Estimates, from a fitted model

Columns: ML-estimated fundamental gap [eV]; ML-estimated static dielectric constant; ML-estimated thermal conductivity [W/m·K]; ML-estimated rigidity modulus [GPa]
BaSrP2O7, 7.23, 8.4, 1.38, 32.0
ScNi0.85Pt0.15Sb, 0.24, 20.5, 5.7, 62
Bi1.24Sb0.76Te0.32Se2.68, 0.34, 151, 0.65, 19.9
Eu2HgO4 (europium mercury oxide), 3.25, 15.2, 3.19, 41.0
C3 F13 O3 Sb2 Si1, 5.52, 4.98, 1.07, 6.5
Ag3 Ca3 Cd1 P5 Si1, 1.32, 18.1, 1.41, 37.1
Bi4W3O12, 2.22, 53, 2.17, 44.0
Ge0.64TePb0.36, 0.49, 63, 0.80, 15.7
CuGa0.45In0.55Se2 (copper gallium indium selenide), 1.26, 11.4, 3.73, 25.2
Bi1 Gd1 Ni2 O3 Se2, 0.81, 31.7, 1.83, 37.6
Ca5Ti4O13, 3.39, 224, 2.91, 94
Ni0.75Ba2.25Er2P4S16, 2.42, 10.5, 1.05, 17.0
Dy0.8Tm0.2BrO, 5.18, 12.8, 2.46, 27.9
NiIn2Se4 (nickel indium selenide), 0.97, 13.4, 2.41, 17.0
Rb4FeAgF8 (rubidium iron silver fluoride), 3.12, 7.2, 1.00, 16.4
Br2 Mo2 Se1, 1.56, 9.0, 1.71, 12.5
Eu2BaO4, 3.62, 20.0, 2.71, 51
Si3.85Sn0.15P2.65, 1.23, 15.7, 7.9, 45.4
InGaS1.9O0.1Se, 2.51, 9.6, 1.21, 18.5
Mg1 O6 P2, 8.50, 5.6, 5.5, 52
Ag6PSe5Cl, 1.59, 12.5, 0.226, 10.5
BiI0.2Br0.8, 0.24, 25.4, 0.60, 7.5
Er0.9Co0.1P4, 0.66, 15.9, 3.35, 47.9
Ga1.63Sb0.37Te0.3, 0.63, 24.4, 8.9, 24.4